# Values estimated by a neural network for known or invented materials (not calculations)

Within ML-HSE06, a chlorine-for-oxygen substitution (ClO) in MgO [I-43m, cubic] (remark: further charges may be stable) is found to have an E(+/0) - E_VBM of 5.22 eV.

A copper interstitial (Cu_i) in Cu3Y3Sb4 [I-43d, cubic] was studied in ML-r2SCAN with HSE06 band edges (remark: further charges may be stable), where its E(+/0) - E_VBM equals 0.60 eV.

Within ML-r2SCAN with HSE06 band edges, an antimony-for-germanium substitution (SbGe) in ZnGeO3 [R3c, rhombohedral] (remark: further charges may be stable) is found to have an E(+/0) - E_VBM of 3.68 eV.

Within ML-HSE06, a vacant fluorine site (VF) in LaOF [P21/c, monoclinic] (remark: further charges may be stable) is found to have an E(+/0) - E_VBM of 4.10 eV.

C on N's site in Si3N4 [P31c] was studied in ML-HSE06 (remark: further charges may be stable), where its E(+/0) - E_VBM equals 1.24 eV.

Within ML-DD-RSH-CAM, Sr on Mg's site in SrMg(CO3)2 [R-3c] (remark: further charges may be stable) is found to have an E(+/0) - E_VBM of 2.24 eV.

Within ML-DD-RSH-CAM, a samarium-for-calcium substitution (SmCa) in InCa2AgSe4 [I-42m, tetragonal] (remark: further charges may be stable; 4f levels left out) is found to have an E(+/0) - E_VBM of 2.98 eV.

F on O's site in AlTaO4 [C2/m] was studied in ML-r2SCAN with HSE06 band edges (remark: further charges may be stable), where its E(+/0) - E_VBM equals 4.75 eV.

Within ML-r2SCAN with HSE06 band edges, N vacancy in InAl3N4 [P-43m] (remark: further charges may be stable) is found to have an E(+/0) - E_VBM of 3.48 eV.

Si on Al's site in Bi3Al5O12 [Ia-3d] was studied in ML-r2SCAN with HSE06 band edges (remark: further charges may be stable), where its E(+/0) - E_VBM equals 3.93 eV.

Within ML-HSE06, a vacant iodine site (VI) in Mg2ICl3 [R-3m, rhombohedral] (remark: further charges may be stable) is found to have an E(+/0) - E_VBM of 3.83 eV.

A magnesium-for-titanium substitution (MgTi) in Sn3TiO8 [Immm, orthorhombic] was studied in ML-HSE06 (remark: further charges may be stable), where its E(+/0) - E_VBM equals 0.39 eV.